Formula & Functional & Remark & Valence band step from the second layer to the first layer [eV] \\
\hline
AlAsSb (Sb content 50%)/In0.1875Al0.3125Ga0.5As heterojunction, (001) orientation, at the in-plane lattice constant of InP & ML-HSE06 with spin–orbit coupling & this method failed a lab check & 0.02 \\
In0.0625Al0.6875Ga0.25N/AlGaN (Al content 43.75%) heterojunction, (0001) orientation, at the in-plane lattice constant of AlN & ML-HSE06 with spin–orbit coupling & this method failed a lab check & -0.08 \\
Hg0.0625Zn0.9375S0.375Te0.625/In0.5Al0.5As0.8125P0.1875 on InAs(001) & ML-HSE06 with spin–orbit coupling & this method failed a lab check & 0.00 \\
ZnCdSe (Zn content 31.25%)/Al0.9375Ga0.0625As0.625P0.375 heterojunction, (001) orientation, at the in-plane lattice constant of GaAs & ML-HSE06 with spin–orbit coupling & this method failed a lab check & -0.15 \\
InAlP (In content 25%)/Cd0.4375Mg0.5625S0.8125Se0.1875 heterojunction, (001) orientation, at the in-plane lattice constant of GaAs & ML-HSE06 with spin–orbit coupling & this method failed a lab check & 1.04 \\
Al0.9375Ga0.0625As0.125Sb0.875/AlAsSb (Sb content 81.25%) heterojunction, (001) orientation, at the in-plane lattice constant of In0.5625Ga0.4375As & ML-HSE06 with spin–orbit coupling & this method failed a lab check & 0.08 \\
gallium phosphide/ZnMgSe (Zn content 93.75%) heterojunction, (001) orientation, at the in-plane lattice constant of InP & ML-HSE06 with spin–orbit coupling & this method failed a lab check & 0.67 \\
AlPSb (Sb content 62.5%)/AlGaSb (Al content 25%) heterojunction, (001) orientation, at the in-plane lattice constant of InAs & ML-HSE06 with spin–orbit coupling & this method failed a lab check & -0.50 \\